Calculated results with some random noise added

Crystal & Space group & System & Theory & Remark & Result \\
\hline
ferroelectric orthorhombic hafnium oxide & - & carbon dopant on an oxygen site next to a fluorine dopant on an oxygen site & approximate HSE06 & - & transition level (4+/2+) below E$_{c}$ 3.46 eV \\
ordered Hf$_{0.5}$Zr$_{0.5}$O$_{2}$ & No. 7 & silicon dopant on a hafnium site next to a tungsten dopant on a hafnium site, chemically ordered alloy & approximate HSE06 & - & acceptor level (0/-) below E$_{c}$ 1.37 eV \\
quartz (silica) & No. 154 & aluminum dopant on a silicon site next to a carbon dopant on a silicon site & approximate HSE06 & - & acceptor level (0/-) below E$_{c}$ 6.31 eV \\
ZB indium phosphide & - & oxygen dopant on a phosphorus site next to a silicon dopant on an indium site & approximate HSE06 & - & transition level (2+/0) below E$_{c}$ 0.35 eV \\
beta-gallium oxide & - & calcium dopant on a gallium site next to an indium dopant on a gallium site & approximate HSE06 & - & donor level (+/0) below E$_{c}$ 3.45 eV \\
BN & F-43m & S on N's site next to a vacancy of N & approximate HSE06 & S_N–v_N can rearrange into a lower defect; at or just beyond a band edge in HSE06 & triple donor level (3+/2+) below E$_{c}$ 5.37 eV \\
2H-tungsten disulfide & - & sulfur monovacancy next to a sulfur monovacancy & approximate HSE06 & - & acceptor level (0/-) below E$_{c}$ 0.64 eV \\
zincblende gallium arsenide & No. 216 & tellurium dopant on an arsenic site next to an arsenic monovacancy & approximate HSE06 & the host may rearrange around Te_As–v_As(0); Te_As–v_As can rearrange into a lower defect & transition level (2+/0) below E$_{c}$ 0.45 eV \\